crystal; symmetry; theory; R(650 nm) [%]
hexagonal Ta₆NiSb₂; No. 189; ML-r²SCAN; 54.9
Si3Hf4ZrN8; R-3m; ML-r²SCAN; 64.7
Lu3Ag2Zn9; Immm; ML-r²SCAN; 68.0
orthorhombic Ag₂Pd₈Al; No. 71; ML-r²SCAN; 64.5
rhombohedral SbGa₁₂Al₇; No. 148; ML-r²SCAN; 85.6
tetragonal NiHf₁₂; No. 139; ML-r²SCAN; 57.6
hexagonal IrH₂; No. 193; ML-r²SCAN; 48.8
BaTi2Ge; Pmmn; ML-r²SCAN; 47.6
orthorhombic Sc₈Al₃GaGe₄; No. 65; ML-r²SCAN; 51.6
monoclinic Sc₈Zn₂Ge₁₂Rh₃; No. 15; ML-r²SCAN; 53.2
tetragonal PtAuMg₂; No. 123; ML-r²SCAN; 77.2
tetragonal TiZrNi; No. 123; ML-r²SCAN; 61.6
tetragonal La₂AgPd; No. 129; ML-r²SCAN; 55.2
orthorhombic SrSc₂Pd; No. 63; ML-r²SCAN; 55.0
trigonal Ba₃Al₂HfO₉; No. 164; ML-r²SCAN; 6.8
trigonal Ac₂CdZn; No. 164; ML-r²SCAN; 60.7
Au2In3; P-3m1; ML-r²SCAN; 78.4
orthorhombic Ca₁₅Al₆Ga₄Ge₁₅; No. 65; ML-r²SCAN; 46.9
monoclinic Pt₃Au₄Al₂; No. 12; ML-r²SCAN; 62.6
tetragonal WFe₂Rh; No. 123; ML-r²SCAN; 62.9
cubic Pr₃Pt₃Bi₄; No. 220; ML-r²SCAN; 46.3
tetragonal CuIn₂Zn₅; No. 139; ML-r²SCAN; 85.5
orthorhombic Zn₃Ga₁₂PdRh₁₆; No. 25; ML-r²SCAN; 51.9
monoclinic Y₄Al₂Bi₃Sb₃Au₁₂; No. 6; ML-r²SCAN; 61.7
tetragonal Sr₂Ni₄PtGa₃; No. 115; ML-r²SCAN; 61.2
hexagonal AgGe; No. 194; ML-r²SCAN; 79.5
tetragonal PdSn₄Al; No. 140; ML-r²SCAN; 72.4
monoclinic Y₈NiZn₂; No. 12; ML-r²SCAN; 55.8
Ca2CuIn; P63/m; ML-r²SCAN; 67.8
tetragonal Zr₅CuZn₄; No. 123; ML-r²SCAN; 54.4
monoclinic BaMg₃Ge₂; No. 12; ML-r²SCAN; 49.2
tetragonal Nb₆VZn; No. 139; ML-r²SCAN; 65.1